# Neural-network predictions for known or invented materials

[ML-r2SCAN meta-GGA] RbAcMo2O8 [P4/nnc]: εs = 9
[ML-PBEsol+U] Sr2CrVO6 [Fm-3m]: εs = 53
[ML-r²SCAN+U, with HSE06's ε∞] Cu2Ge3O8 [C2/m]: εs = 11
[ML-r2SCAN meta-GGA] LiScTiGeO6 [P1]: εs = 17
[ML-r2SCAN meta-GGA] Sr3V6Si4O26 [P-62m]: εs = 15
[ML-r²SCAN+U and HSE06] SrFeF5 [P212121]: εs = 9
[ML-r2SCAN meta-GGA] Sr3Lu2Mg9O15 [Aea2]: εs = 15
[ML-r²SCAN0] GdAsO4 [P6_222]: εs = 8
[ML-r²SCAN+U, with HSE06's ε∞] K2PbCdO4 [P2/m]: εs = 12
[ML-DFT (PBEsol)] MgGa3AlThN6 [P1]: εs = 15
[ML-r2SCAN meta-GGA] Li2CuTiAs2W3O18 [P3]: εs = 28
[ML-r2SCAN meta-GGA] Na2LaNdTe2Se2 [P1]: εs = 15